compound & theory & remark & work of adhesion W$_{ad}$ for rigid separation [J/m2] \\
\hline
Mg3Ru on amorphous HfO2 with 4.5 O/nm² between them & ML-DFT (r2SCAN) & a learned potential made the glass & 3.28 \\
amorphous HfO$_{2}$ covered by Cd$_{3}$Ca & ML-DFT (r2SCAN) & a learned potential made the glass & 1.93 \\
largely disordered CaMo on amorphous HfSiO4 & ML-DFT (r2SCAN) & a learned potential made the glass & 3.03 \\
amorphous SiO$_{2}$ covered by AuY & ML-DFT (r2SCAN) & a learned potential made the glass & 2.00 \\
crystalline SnW on amorphous HfSiO4 & ML-DFT (r2SCAN) & a learned potential made the glass & 0.33 \\
amorphous HfO$_{2}$ covered by IrSc & ML-DFT (r2SCAN) & a learned potential made the glass & 3.66 \\
amorphous Al$_{2}$O$_{3}$ covered by crystalline Mo$_{3}$CdN$_{4}$, with 2 interfacial O atoms per nm² & ML-DFT (r2SCAN) & a learned potential made the glass & 2.44 \\
amorphous HfSiO$_{4}$ covered by largely disordered AlTl & ML-DFT (r2SCAN) & a learned potential made the glass & 0.75 \\
amorphous HfO$_{2}$ covered by largely disordered AuBa & ML-DFT (r2SCAN) & a learned potential made the glass & 2.28 \\
amorphous HfO$_{2}$ covered by crystalline MoZrC$_{2}$, with 7 interfacial O atoms per nm² & ML-DFT (r2SCAN) & a learned potential made the glass & 2.81 \\
PdTa on amorphous ZrO2 & ML-DFT (r2SCAN) & a learned potential made the glass & 2.61 \\
largely disordered Zr3Tc on amorphous HfO2 with 7 O/nm² between them & ML-DFT (r2SCAN) & a learned potential made the glass & 3.45 \\
crystalline Ta3AlC4 on amorphous ZrO2 & ML-DFT (r2SCAN) & a learned potential made the glass & 2.00 \\
amorphous HfO$_{2}$ covered by crystalline TiZr, with 4.5 interfacial O atoms per nm² & ML-DFT (r2SCAN) & a learned potential made the glass & 3.76 \\
Ru3Cr on amorphous ZrO2 & ML-DFT (r2SCAN) & a learned potential made the glass & 2.33 \\
amorphous HfSiO$_{4}$ covered by CaZr, with 4.5 interfacial O atoms per nm² & ML-DFT (r2SCAN) & a learned potential made the glass & 2.49 \\